{"compound": "ordered Ga0.25Al0.75N", "space_group": "No. 6", "system": "K in an interstitial position (K(i)), in the growth that favours it most", "method": "ML-r2SCAN with HSE06 band edges", "remark": "further charges may be stable", "formation energy ΔEf with the Fermi level at the center of the bandgap [eV]": 8.36}
{"compound": "CoAl2S4", "space_group": "Fd-3m", "system": "O on S's site, in the growth that favours it most", "method": "ML-r2SCAN+rVV10 with HSE06 band edges", "remark": "further charges may be stable", "formation energy ΔEf with the Fermi level at the center of the bandgap [eV]": 1.25}
{"compound": "ordered GaSb0.25As0.75", "space_group": "No. 215", "system": "C replacing As (C(As)), in the growth that favours it most", "method": "ML-r2SCAN+rVV10 with HSE06 band edges", "remark": "further charges may be stable", "formation energy ΔEf with the Fermi level at the center of the bandgap [eV]": 1.69}
{"compound": "barium aluminum indium oxide (Ba6Al9In17O45)", "space_group": "No. 230", "system": "Mn replacing In (Mn(In)), in the growth that favours it most", "method": "ML-r2SCAN with HSE06 band edges", "remark": "further charges may be stable", "formation energy ΔEf with the Fermi level at the center of the bandgap [eV]": 0.41}